Surrogate-model predictions

## α-Al2O3 [R-3c], nearest-neighbor pair of F substituting for O and Cu in place of one Al atom
ML-predicted HSE06 results
remark: shallow levels aren't counted
transition level below conduction band (-1/-3): 0.2 eV

## 4H-SiC, substitutional Br on the C site in the first coordination shell of the V_C defect
estimated HSE06 results
remark: shallow levels aren't counted
transition level below conduction band (+5/+3): 2.99 eV

## Cu2O [Pn-3m], diffusing B interstitials carrying total charge +3, cuprite
surrogate HSE06 results
long-range migration barrier: 0.92 eV

## bixbyite In2O3, Hf on the In sublattice directly beside one Be atom in place of a host In atom
ML-HSE06 results
binding energy (Fermi level at the conduction band's bottom): 0.52 eV

## HfZrO4 [Pc], As_Hf-Re_Hf complex, an ordered alloy
estimated HSE06 results
remark: shallow levels aren't counted
(+2/0) level measured from the valence band maximum: 3.32 eV

## monoclinic HfO2, As on Hf's site next to interstitial N
ML-HSE06 results
remark: shallow levels aren't counted
depth of the -2/-4 level below the CBM: 1.54 eV

## monoclinic ZrO2, Cl_O-Cu_i pair
estimated HSE06 results
fixed-charge binding energy for Cl_O(+1) + Cu_i(-1) → Cl_O–Cu_i(0): 0.75 eV

## WC-type TaN, vacancy-mediated B_N (V_N partner)
ML-estimated r2SCAN results
migration enthalpy: 4.26 eV